Rough figures, taken from calculations and perturbed at random.

For the binding energy Eb for neutral pair from neutral constituents (positive = bound) of As on Ga's site next to N on As's site in zinc-blende GaAs (F-43m), approximate HSE yields 1.14 eV.
[approximate HSE] The binding energy Eb for neutral pair from neutral constituents (positive = bound) for substitutional sulfur complexed with substitutional beryllium in C (Fd3̄m) is 8.52 eV.
In the approximate HSE description of lithium at the gallium position complexed with aluminum at the gallium position in β-Ga₂O₃, the binding energy Eb for neutral pair from neutral constituents (positive = bound) is 0.4 eV.
Next is yttrium at the tin position complexed with sodium at the tin position in α-SnO (P4/nmm), where approximate HSE puts the binding energy Eb for neutral pair from neutral constituents (positive = bound) at about 0.66 eV.
